Estimates from a network trained on simulations for known or invented materials (not first-principles results)

compound	symmetry	case	theory	remark	result
CrNb₂Se₆ (chromium niobium selenide)	C2/m	-	ML-PBEsol	-	resistivity at 300 K 138 μΩ cm
ZnInPSe	R3m	(0001) surface	an ML model of the study of adsorption in HSE06 (starting from r²SCAN's structures)	-	adsorption energy of CO by HSE06 -0.2 eV
ScRe2 on ZnSe(110)	-	-	ML-r2SCAN	-	interface energy 0.2 J/m²
ordered ZnTe₀.₁₂₅Se₀.₈₇₅	P4̄m2	Ptᵢ	ML-r²SCAN+rVV10 with HSE06 band edges	further charges may be stable	transition level above valence band (0/-1) 1.5 eV
Zn3Be3Se4S2	R3m	-	ML-r2SCAN	-	static permittivity 8
NaNd2CuS4	Cmcm	(130) surface, from the bulk band edges	ML-HSE06	4f levels left out	ionization potential 5.1 eV
Zn0.6875Mg0.3125S0.1875Se0.8125/Ge on InAs(110)	-	-	ML-HSE06 + SOC	this method failed a lab check	hole barrier from the first layer into the second -1.7 eV
PbYBiTe3	R32	-	ML-r2SCAN	-	electronic permittivity 18
Yb2Al3InPd2	P-62m	-	ML-r2SCAN	-	plasma frequency 3.6 eV
SiS₂	I4̄2d	N(S)	ML-r²SCAN with HSE06 band edges	further charges may be stable	transition level above valence band (0/-1) 1.1 eV
monolayer MoSe2 on Mg(0001)	-	-	ML-r²SCAN+rVV10	-	unrelaxed work of separation 0.5 J/m²
Cmc21 Bi2SiO5(100) on P213 OsSi(110)	-	-	ML-r²SCAN+rVV10 with HSE06 band edges	-	valence offset (film less substrate) -2.8 eV
K₂SrCd₂O₄ (potassium strontium cadmium oxide)	C2/m	-	ML-r2SCAN	-	electronic permittivity 3.5
InSbS2	P21/m	at 300 K	ML-r²SCAN+rVV10	-	isotopically pure lattice thermal conductivity 1.8 W/(m K)
Hf₂Sc₁₂Zn₇Cu₃ intermetallic	P2/m	-	ML-r2SCAN	-	predicted band gap 0.0 eV
Sr2ZnCoO2Te2	P4/mmm	at 300 K	ML-r2SCAN	-	isotopically pure lattice thermal conductivity 2.9 W/(m K)
a-SiO₂ with an Au₃Ag overlayer	-	-	ML-r2SCAN	a learned potential made the glass; this method failed a lab check	effective work function 4.4 eV
tantalum(111) contact to monolayer hafnium disulfide	-	-	ML-r²SCAN+rVV10 with HSE06 band edges	this method failed a lab check	electron barrier 0.5 eV
Ni₂Al₂Zn₃Ge (nickel aluminum zinc germanide)	R3̄m	(011̄8) slab	ML-r2SCAN	-	adsorption energy of S by r2SCAN -1.6 eV
Mn3Al3Fe3Si4B2	Amm2	-	ML-r2SCAN	-	energy of formation -0.3 eV per atom
AgZnGaSe₃ (silver zinc gallium selenide)	Cm	(010) slab	ML-r2SCAN	-	surface energy 0.3 J/m²
BaPtAs	Fmm2	-	ML-r2SCAN	-	shear modulus 29 GPa
hexagonal SrPd₅(101̄0) deposited on tetragonal barium orthostannate (001)	-	-	ML-r²SCAN+rVV10	this method failed a lab check	work of separation 1.2 J/m²
NbInTe glass (atomic ratio Nb:In:Te = 26:3:71)	-	-	ML-r²SCAN with HSE06's shift	a learned potential made the glass; this method failed a lab check	predicted Tauc gap 1.1 eV